Surrogate-model predictions for real and hypothetical materials

Crystal; Symmetry; Theory; Bulk modulus [GPa]
monoclinic Ce2MgHfO6; P2_1/c; ML-r²SCAN+rVV10; 160
Pt2Mn2Ge; P3m1; ML-DFT-r2SCAN; 142
orthorhombic Nb2FeGe6; Immm; ML-DFT-r2SCAN; 132
tetragonal NiGa2; I4/mcm; ML-r²SCAN+rVV10; 133
monoclinic Gd5Er3O12; C2; ML-DFT-r2SCAN; 150
monoclinic Ca2CoTaO6; P2_1/m; ML-r²SCAN+U; 171
tetragonal CrCuAl2; P4/mmm; ML-DFT-r2SCAN; 115
monoclinic Hf6C5O; C2/m; ML-DFT-r2SCAN; 245